Rough figures, taken from calculations and perturbed at random

approximate HSE06 predicts that substitutional F on the O sublattice next to N on the O site in rhombohedral perovskite LaAlO3 (remark: the host may rearrange around F_O–N_O(+3); the host may rearrange around F_O–N_O(+2)) has a +3/+2 level, VBM-referenced of 0.55 eV.